Rough figures, taken from calculations and perturbed at random.

The approximate r2SCAN dopant energy at the interface relative to that in bulk In₀.₅Al₀.₅As for Fe in place of Al or In at the interface of In0.5Al0.5As on InP(001) (1.43×10¹⁴ per cm²) is about -0.14 eV.
Modelling carbon at the oxygen position paired with zirconium at the indium position in c-indium oxide (remark: at or just beyond a band edge in HSE06) with approximate PBE0, one finds that the (0/-) level relative to the valence band maximum is about 3.26 eV.
The approximate r2SCAN functional places the lowest energy found at a separation of 3.96 Å relative to the nearest-neighbor pair (charge state -1) for nitrogen at the sulfur position paired with a missing tungsten atom in 2H-tungsten disulfide at -0.47 eV.
Approximate r2SCAN puts the dopant energy at the interface relative to that in bulk GaN for Si in place of Al or Ga at the interface of AlN on GaN(0001) (0.71×10¹⁴ per cm²) at 0.31 eV.
Modelling the RhSi/ZnTe(110) contact (remark: this method failed a lab check: a barrier's change between two contacts on one III–V crystal; this method failed a lab check: a barrier's change between two nitrides or other such compounds on Si or Ge) with approximate r2SCAN with HSE06 band edges, one finds that the n-type Schottky barrier height is 1.39 eV.
Our approximate r2SCAN+rVV10 with HSE06 band edges estimate of the hole barrier from the bottom layer into the top layer for BiOCl/WTe₂ bilayer (remark: unreliable, as it has next to no gap; this method failed a lab check: barrier for holes) is 3.33 eV.
